At the ML-r²SCAN level, MoB (Cmcm) shows a ρ(300 K) of 12.7 μΩ·cm.
At the ML-GGA-PBEsol level, intermetallic InGa (P4/mmm) shows a ρ(300 K) of 8.7 μΩ·cm.
According to ML-GGA-PBEsol, the barium silicide BaSi2 (I41/amd) has a ρ(300 K) of 54 μΩ·cm.
At the ML-r²SCAN level, the lanthanum samarium lutetium phosphide La4Sm5Lu6P15 (P-3m1) shows a ρ(300 K) of 41.1 μΩ·cm.